ML estimates for possibly hypothetical materials (not first-principles results):

ML-DFT (r2SCAN) run on CaAg5In2 (space group Immm) finished: unscreened plasma frequency ω_p from the r²SCAN functional = 5.82 eV
ML-DFT (r2SCAN) run on MgRh4ZnAl2 (space group Pmm2) finished: plasma frequency = 5.56 eV
ML-DFT (r2SCAN) run on MgNb2Ga8 (space group C2/m) finished: plasma frequency = 3.31 eV
ML-DFT (r2SCAN) run on Ca8Mg2CuRu (space group P1) finished: plasma frequency = 2.43 eV
ML-DFT (r2SCAN) run on Sc5Cu4Au (space group P4/mmm) finished: plasma frequency = 5.06 eV
ML-DFT (r2SCAN) run on Y9ScV9Zn4Ga4Cu3 (space group Cmmm) finished: plasma frequency = 1.59 eV
ML-DFT (r2SCAN) run on Ce2Y4Ta3H18 (space group Fm-3m) finished: unscreened plasma frequency ω_p from the r²SCAN functional = 1.61 eV
ML-r2SCAN+rVV10 run on Ca4PdAu (space group C2/c) finished: plasma frequency = 3.01 eV
ML-DFT (r2SCAN) run on TiSb4Fe (space group C2/m) finished: plasma frequency = 2.94 eV
ML-DFT (r2SCAN) run on Sc2TiGe3 (space group C2/m) finished: plasma frequency = 2.63 eV
ML-DFT (r2SCAN) run on MnGe5 (space group P-62m) finished: plasma frequency = 4.92 eV
ML-r2SCAN+rVV10 run on Ta2V3Ru (space group P63/mmc) finished: plasma frequency = 3.44 eV
ML-DFT (r2SCAN) run on Ti4VRh3 (space group I4/mmm) finished: plasma frequency = 3.01 eV
ML-DFT (r2SCAN) run on Ti3Co2Ni (space group P-3m1) finished: plasma frequency = 3.53 eV
ML-DFT (r2SCAN) run on Ba2Co7B3 (space group P6/mmm) finished: plasma frequency = 2.05 eV
ML-DFT (r2SCAN) run on Zr6Ti3Fe2Si4N6 (space group Amm2) finished: plasma frequency = 2.24 eV
ML-r2SCAN, from the Fermi surface run on Ba2BiZrO6 (space group C2/m) finished: mean plasma frequency = 2.37 eV
ML-DFT (r2SCAN) run on Nb4Re2N (space group Fd-3m) finished: plasma frequency = 2.41 eV
ML-DFT (r2SCAN) run on Mg16Al3In3Rh2 (space group P4/nmm) finished: plasma frequency = 4.21 eV
ML-DFT (r2SCAN) run on V4PtAu5N2 (space group P-6m2) finished: plasma frequency = 3.71 eV
ML-DFT (r2SCAN) run on Sc2ZrGe3 (space group Pnma) finished: plasma frequency = 2.41 eV
ML-DFT (r2SCAN) run on LiFeSi2 (space group Fm-3m) finished: plasma frequency = 4.81 eV
ML-r2SCAN, from the Fermi surface run on VBi3Pd10Rh2 (space group I-4c2) finished: mean plasma frequency = 2.89 eV
ML-DFT (r2SCAN) run on Zn3Co2 (space group R-3m) finished: plasma frequency = 5.79 eV
ML-DFT (r2SCAN) run on BaFeZnSn2 (space group P4/nmm) finished: plasma frequency = 2.96 eV
ML-DFT (r2SCAN) run on CaInSi (space group P3m1) finished: plasma frequency = 4.10 eV
ML-r2SCAN+rVV10 run on La4U2TeSe (space group P2/m) finished: plasma frequency = 1.96 eV
ML-DFT (r2SCAN) run on BaIrSb2 (space group Cmcm) finished: unscreened plasma frequency ω_p from the r²SCAN functional = 3.51 eV
ML-DFT (r2SCAN) run on ZnAl2B28 (space group Pmmm) finished: plasma frequency = 2.21 eV
ML-DFT (r2SCAN) run on YCuGe3 (space group P2/m) finished: plasma frequency = 3.20 eV
ML-DFT (r2SCAN) run on HfV6Cr3Ga3 (space group Cmc21) finished: plasma frequency = 1.66 eV
ML-DFT (r2SCAN) run on Th3Ni13B2 (space group P6/mmm) finished: plasma frequency = 2.75 eV